README: all listed values are machine-learned estimates of what the stated method would give and should not be cited as calculations or measurements. Some random noise has been added.

System: Hf on the Ge sublattice next to one Au atom in place of a host Ge atom in SiGe (F-43m); functional: ML-estimated HSE06; pair dissociation energy (energy needed to split the neutral pair into isolated neutral defects): 0.10 eV.
Turning to Nb2O5(111) (B-type pentoxide structure) coated with Ga(010), with 12.9 C atoms per square nanometre at the boundary (remark: this method failed a lab check: a work of adhesion's change between two substrates), the ML-estimated r2SCAN+rVV10 work of separation (relaxed, with the impurity staying on whichever surface gives the lower energy) amounts to about 0.5 J/m2.
The ML-estimated r2SCAN result for the dopant segregation energy of interstitial Ag placed at the Os (hcp)-on-Si(001) interface (remark: an idealized interface) is -2.1 eV.
We report the ML-estimated HSE06 neutral binding energy (referenced to the two isolated neutral defects, positive if pairing is favoured) for one Au atom in place of a host Hf atom and Bi occupying one O site in adjacent positions in the HfZrO4 lattice as 4.9 eV.
ML-estimated HSE06 puts the binding energy (cost of moving the two defects far apart, all species neutral) for the nearest-neighbour pair of an extra S atom between lattice sites and an extra Hf atom between lattice sites in SnO2 (P42/mnm) at 1.8 eV.
The predicted neutral-pair binding energy for a complex of the Li_Be substitutional defect and an interstitial S atom at nearest-neighbour separation in wurtzite BeO, using ML-estimated HSE06, is 2.86 eV.
